ML-r2SCAN with HSE06 band edges predicts that interstitial Y in YGaO3 (space group R3c) (in the growth that favours it most) (remark: further charges may be stable) has a defect formation energy with EF halfway between the VBM and CBM of 4.46 eV.